ML-r2SCAN gives Na₂HgSiO₄ (space group No. 121) (remark: without LO-TO splitting) a highest optical phonon frequency at Γ of 872 1/cm. ML-r2SCAN+rVV10 gives TbInSeBr₂O₄ (space group No. 166) (remark: without LO-TO splitting) a highest optical phonon frequency at Γ of 851 1/cm. ML-r2SCAN gives NaMg₂TaN₃F (space group No. 38) (remark: without LO-TO splitting) a highest optical phonon frequency at Γ of 772 1/cm. ML-r2SCAN predicts that Tm₂RuO₆ (space group No. 14) (remark: without LO-TO splitting) has a highest optical phonon frequency at Γ of 739 1/cm. ML-r2SCAN predicts that Mg₂ScAsO₆ (space group No. 14) (remark: without LO-TO splitting) has a highest optical phonon frequency at Γ of 764 1/cm. ML-r2SCAN+rVV10 gives Zn₂Cd₂TeSe₃ (space group No. 5) (remark: without LO-TO splitting) a highest optical phonon frequency at Γ of 210 1/cm. ML-r2SCAN gives Sr2PtCO6 (space group C2/m) (remark: without LO-TO splitting) a highest optical phonon frequency at Γ of 1293 1/cm. ML-r2SCAN predicts that NiAl₆TiO₁₂ (space group No. 148) (remark: without LO-TO splitting) has a highest optical phonon frequency at Γ of 795 1/cm. ML-r2SCAN predicts that NaCa₃Zr₃Te₉S₂ (space group No. 2) (remark: without LO-TO splitting) has a highest optical phonon frequency at Γ of 318 1/cm. ML-r2SCANh gives BiAlO4 (space group P2/c) (remark: without LO-TO splitting) a highest optical phonon frequency at Γ of 739 1/cm. ML-r2SCAN+rVV10 gives C18H14BrN (space group P1) (remark: without LO-TO splitting) a highest optical phonon frequency at Γ of 3199 1/cm. ML-r2SCAN+U gives Y₂Mo₄O₁₅ (space group No. 14) (remark: without LO-TO splitting) a highest optical phonon frequency at Γ of 1003 1/cm. ML-r2SCAN gives LaIr₂ (space group No. 194) (remark: without LO-TO splitting) a highest optical phonon frequency at Γ of 190 1/cm. ML-r2SCAN predicts that Mg₆GeO₈ (space group No. 225) (remark: without LO-TO splitting) has a highest optical phonon frequency at Γ of 637 1/cm. ML-r2SCAN predicts that SiIr3 (space group Immm) (remark: without LO-TO splitting) has a highest optical phonon frequency at Γ of 341 1/cm. ML-r2SCAN gives Ce₇NdCo₄Se₁₆ (space group No. 7) (remark: without LO-TO splitting) a highest optical phonon frequency at Γ of 248 1/cm. ML-r2SCAN+rVV10 gives Cr₃Te₂As₃Se (space group No. 156) (remark: without LO-TO splitting) a highest optical phonon frequency at Γ of 291 1/cm. ML-r2SCAN+U predicts that CaMnNO₆ (space group No. 163) (remark: without LO-TO splitting) has a highest optical phonon frequency at Γ of 1030 1/cm. ML-r2SCAN+U gives Mn₆CoPt₃O₂₀ (space group No. 49) (remark: without LO-TO splitting) a highest optical phonon frequency at Γ of 738 1/cm. ML-r2SCAN+U+rVV10 predicts that Na₂FeCl₄ (space group No. 4) (remark: without LO-TO splitting) has a highest optical phonon frequency at Γ of 299 1/cm. ML-r2SCAN+U predicts that Al₂Fe₂AsPO₁₀ (space group No. 29) (remark: without LO-TO splitting) has a highest optical phonon frequency at Γ of 1117 1/cm. ML-r2SCAN predicts that Ta₂Nb₃V₂P₃O₂₅ (space group No. 2) (remark: without LO-TO splitting) has a highest optical phonon frequency at Γ of 1178 1/cm. ML-HSE06 predicts that GdLuGaAlO₆ (space group No. 4) (remark: without LO-TO splitting) has a highest optical phonon frequency at Γ of 725 1/cm. ML-r2SCAN gives BaSnGeO₅ (space group No. 15) (remark: without LO-TO splitting) a highest optical phonon frequency at Γ of 828 1/cm.